Approximate values: calculated results with some random noise added.

For the segregation energy relative to the bulk for P substituting for Si in plane 2 (site 1, 4 Si neighbors) at the a-Ni0.50Si0.50/Si interface, sample 3, the approximate r2SCAN (Ansatz, on VASP's structure) value is about -0.92 eV.
The approximate HSE06 (VASP, unrelaxed) value of the segregation energy relative to the bulk for the S-on-Si defect in atomic layer 4 (site 6, next to 4 Si atoms) of the Si/amorphous Ti0.50Si0.50 junction, wide sample 8 is about -0.75 eV.
System: the P-doped a-Ti0.50Si0.50/Si contact (sample 7, dopant on Si site 1 in the film, coordination 3 Ti + 2 Si); functional: approximate r2SCAN (VASP, relaxed); segregation energy relative to the bulk: about -0.9 eV.
For In-doped a-Ti0.50(Si,Ge)0.50/Si0.5Ge0.5 contact sample 17 (dopant on Si site 1, plane 4, coordination: 2 Ge + 2 Si), the approximate r2SCAN (VASP, relaxed) segregation energy relative to the bulk is about -0.5 eV.
Note that the approximate r2SCAN (VASP, relaxed) segregation energy relative to the bulk for the Sb_Si defect with 1 Ge and 3 Si in its coordination shell at site 1 in plane 4 of the Si0.5Ge0.5/a-Ti0.50(Si,Ge)0.50 junction (wide sample 6) is -0.5 eV.
Next is As substituting for Si in plane 5 (site 1, 4 Si neighbors) at the a-Ti0.50Si0.50/Si interface, sample 3, where approximate r2SCAN (VASP, relaxed, k points: 4) puts the segregation energy relative to the bulk at 0.06 eV.
The approximate HSE06 + SOC functional places the segregation energy relative to the bulk for the Sb-for-Si substitution on the amorphous side of the Ti0.50(Si,Ge)0.50/Si0.5Ge0.5 junction (sample 12, site 6, local environment: 4 Ti, 1 Ge, 1 Si) at about -0.88 eV.
Checked the approximate HSE06 + SOC segregation energy relative to the bulk for As substituting for Ge in the amorphous layer at the Ti0.33(Si,Ge)0.67/Si0.5Ge0.5 interface (site 5, coordinated by 5 Ti, 1 Ge and 1 Si, sample 2) and got -1.14 eV.
Approximate r2SCAN (VASP, relaxed) predicts the segregation energy relative to the bulk for Ga for Si in plane 4 (site 4, with 4 Si as neighbours) at a contact of amorphous Ti0.50Si0.50 on Si, sample 7 to be about -0.33 eV.
Note that the approximate r2SCAN (VASP, relaxed, k points: 3) segregation energy relative to the bulk for the Ga_Si defect with 2 Ge and 2 Si in its coordination shell at site 1 in plane 2 of the Si0.5Ge0.5/a-Ti0.50(Si,Ge)0.50 junction (wide sample 7) is -0.56 eV.
The approximate HSE06 + SOC prediction for the segregation energy relative to the bulk of In substituting for Si in plane 1 of the amorphous Ti0.50(Si,Ge)0.50 contact interface with Si0.5Ge0.5 (site 5, 4 Ti and 2 Si neighbors, wide sample 4) is -0.9 eV.
For the segregation energy relative to the bulk of B substituting for Si in plane 4 (site 1, 4 Si neighbors) at the a-Pt0.50Si0.50/Si interface, sample 3, approximate r2SCAN (VASP, relaxed) yields about 0.12 eV.
The approximate r2SCAN (VASP, unrelaxed, k points: 4) functional places the segregation energy relative to the bulk for the As-for-Ge substitution at plane 4, site 3 (1 Ge + 3 Si coordination) in a-Ti0.50(Si,Ge)0.50-on-Si0.5Ge0.5 contact sample 2 at -0.70 eV.
We report the approximate HSE06 + SOC segregation energy relative to the bulk for sample 4 of the Si0.5Ge0.5/amorphous Ti0.50(Si,Ge)0.50 junction with Si replaced by B at site 2 of plane 2 (neighbour shell of 1 Ti, 1 Ge and 3 Si) as -1.1 eV.
Checked the approximate r2SCAN (VASP, unrelaxed) segregation energy relative to the bulk for wide sample 3 of the Si0.5Ge0.5/amorphous Ti0.50(Si,Ge)0.50 junction with Ge replaced by Se at site 6 of atomic plane 1 (neighbour shell of 3 Ti, 3 Ge and 2 Si) and got about -1.8 eV.
Q: What is the approximate HSE06 (Ansatz, unrelaxed, k points: 2) segregation energy relative to the bulk for the As-on-Ge substitutional defect with 1 Ti and 3 Ge neighbours in the amorphous Ti0.50(Si,Ge)0.50 overlayer on Si0.5Ge0.5 (contact sample 11, site 3)? A: about -1.05 eV.
Property: segregation energy relative to the bulk; system: the As-doped a-Ti0.50Si0.50/Si contact (sample 6, dopant on Si site 13 in the film, coordination 6 Ti + 2 Si); approximate HSE06 + SOC value: -1.0 eV.
